Estimates, from a fitted model

For each compound: ML-estimated ΔH_f [eV/atom]; ML-estimated thermal conductivity [W/m·K]; ML-estimated bulk modulus B [GPa]
LiBrF<sub>2</sub>: -1.81 1.6 22
LiCo<sub>2</sub>O<sub>2</sub>: -1.38 9 110
RbIBr<sub>2</sub>: -1.12 0.50 9
YPd<sub>2</sub>: -0.85 24 130
AlMn<sub>2</sub>: -0.20 20 150
LuTmO<sub>3</sub>: -3.91 3.6 160
ZrAl1.26Cu0.74: -0.52 20 120
Rb2TiF6: -3.44 1.6 24
SrSb2 (space group Cmce): -0.71 1.2 34
BeFe2S2.43Hf0.1Se0.46: -0.73 3.5 63
LuISi: -1.05 15 27
Si<sub>2</sub>Pt: -0.44 30 170
Ta<sub>5</sub>Sb<sub>6</sub>: -0.27 5.4 110
Na<sub>8</sub>SnSe<sub>6</sub> (space group #31): -1.11 1.1 23
CaS<sub>2</sub>: -1.64 3.5 62
MgN<sub>2</sub>: -0.31 14 90